A fitted model's guesses for known or invented materials.

K3Gd(PO4)2 [P21/c], neutral gadolinium vacancy (VGd), gadolinium-rich environment
functional: ML-DFT-r2SCAN
formation energy before relaxation: 15 eV